compound	space group	method	stiffness matrix element C12 [GPa]
C12HNF10	C2	ML-r2SCAN+rVV10	13
Rh-In compound Rh3In2	P4/mmm	ML-r²SCAN	143
ordered YSi0.5Sn0.5	P2_12_12_1	ML-r²SCAN	49
Sr-Ca-Ir-Ga compound SrCaIrGa	R3m	ML-r²SCAN	42
barium iron iridium boride Ba2FeIr4B4	Fmmm	ML-r²SCAN	74
ZrTiAuC	P-62m	ML-r²SCAN	113
C15 GdNi2	-	ML-r²SCAN	99
Ba2HoCu4O8	Cmmm	ML-r²SCAN	110
YCr2WSO11	Pm	ML-r2SCAN+rVV10 and r2SCAN	62
Mg-Co-Rh-In compound MgCoRhIn	P-6m2	ML-r²SCAN	94
Mg-Zn-In compound Mg6ZnIn3	P2_1/m	ML-r²SCAN	33
AlSc3Sn2	Immm	ML-r2SCAN+rVV10	56
Mg-Mo-Ir-Au compound Mg5Mo2Ir4Au2	Pmm2	ML-r²SCAN	97
radium calcium sulfide RaCaS2	R-3m	ML-r2SCAN+rVV10	30
Ca-Cu-Ni-Pt compound Ca2CuNiPt4	P4/mmm	ML-r²SCAN	105
Zr-Os-Pd compound ZrOsPd	P-62m	ML-r²SCAN	174